Neither calculated nor measured, every value below is a machine-learned model's estimate of what the named method would find. Some random noise has been added.

Here the binding energy of the complex (positive means attraction) for neutral defects for the (Na<sub>Ge</sub> + F<sub>i</sub>) complex in diamond-cubic Ge is given by ML-HSE06 as 1.5 eV.
Our ML-HSE06 estimate of the complex binding energy for neutral defects (energy cost of separating the pair) for Nb on Ge's site next to Nb on Ge's site in zinc-blende SiGe (F-43m, an ordered alloy) is about 0.6 eV.
At the ML-HSE06 level, the binding energy for neutral pair from neutral constituents (energy released on pairing) for interstitial C next to interstitial F in zinc-blende SiGe (F-43m, an ordered alloy) is 1.1 eV.
ML-HSE06 association energy for neutral defects (energy cost of separating the pair) for a Cr_i-Mo_i pair in diamond cubic silicon: 1.2 eV.
For a system consisting of the Sc-Mg pair (Sc_Ge–Mg_Si) in zinc-blende SiGe (long-range-ordered alloy), the ML-HSE06 binding energy Eb (positive = bound) for neutral defects is 2.1 eV.
The binding energy (positive if they attract) (between neutral defects) for the Ru–Ag complex (Ru(Si)–Ag(i)) in Si, according to ML-HSE06, is 2.0 eV.
For reference, the ML-HSE06 interstitial-to-cluster binding energy for the Fe interstitial added to a single Be3V defect in diamond-cubic Ge (Fd-3m) (remark: all defects neutral) is 1.9 eV.
The ML-HSE06 number for the neutral-interstitial binding energy of Au at an interstitial site trapped by the vacancy-centred C3V cluster in diamond-cubic germanium (No. 227) is 4.4 eV.
Q: What is the ML-HSE06 E_b for neutral pair from neutral constituents (isolated defects minus complex) for the Be_Si–Pt_i center in silicon-I? A: 2.3 eV.
[ML-HSE06] The binding energy Eb (isolated defects minus complex) for neutral pair from neutral constituents for the hydrogen–tungsten complex (H_Ge–W_Ge) in α-Ge is about 1.8 eV.
Modelling an interstitial Mn atom attached to a vacancy whose nearest neighbours include one Zn in Ge with ML-HSE06, one finds that the trapping energy (energy released when the neutral cluster binds one more neutral interstitial) is 3.2 eV.
At the ML-HSE06 level, the binding energy of the complex (isolated defects minus complex) for neutral pair from neutral constituents for the O-Re pair (OSi–ReSi) in diamond cubic silicon is about 2.1 eV.
ML-HSE06 | the Ru-F pair (Ru_i–F_Si) in silicon | binding energy (positive if they attract) (between neutral defects) | 2.9 eV
According to ML-HSE06, the neutral-interstitial binding energy for diamond-cubic Ge (Fd-3m) containing a single Cr interstitial attached to the S3V complex equals 2.00 eV.
For the complex formed by a substitutional As dopant and a substitutional Ru dopant (As_{Ge}–Ru_{Ge}) in diamond-cubic germanium (Fd-3m, #227), ML-HSE06 gives the binding energy for neutral defects (positive = bound) as about 1.2 eV.
Here the pair binding energy (positive if bound) for neutral pair from neutral constituents for an aluminum–gold defect pair (Al_i–Au_Ge) in zincblende SiGe (F-43m, No. 216, an ordered alloy) is given by ML-HSE06 as about 2.0 eV.
Based on ML-HSE06, the interstitial trapping energy (energy before capture minus energy after, neutral charge states throughout) for the complex formed when one Ni atom in an interstitial position joins a monovacancy with one B substituted in its first shell in diamond-cubic Ge (Fd-3m) is estimated at 3.4 eV.
Based on ML-HSE06, the association energy (neutral defects, positive if bound) for a Ni–Cr defect pair (Ni_Ge–Cr_Ge) in zincblende SiGe (ordered alloy) is estimated at about 0.44 eV.
